All results below come from a machine-learned surrogate that estimates what the named method would give; none is a calculation or measurement. Some random noise has been added.

The ML-estimated r2SCAN interfacial segregation energy for a single Se atom replacing Si at the interface of amorphous Hf2La2O7 on Si(001) (remark: an idealized interface; a learned potential made the glass) is about -0.5 eV.
For the attachment energy (one extra neutral interstitial joining a neutral cluster, positive if bound) for a vacancy decorated with two As on adjacent substitutional sites in silicon with the W interstitial attached, the ML-estimated HSE06 value is about 2.81 eV.
Applied to HfZrO4 (Pc) with the C_O substitutional defect sitting right next to Pd substituting for Hf, ML-estimated HSE06 gives the binding energy (energy released when two neutral defects form a neutral pair) as 2.95 eV.
Density functional theory with ML-estimated HSE06 puts the binding energy (drop in energy from two distant neutral defects to one neutral pair) for the S monovacancy in the first coordination shell of Cr substituting for Mo in bulk 2H-MoS2 at 1.02 eV.
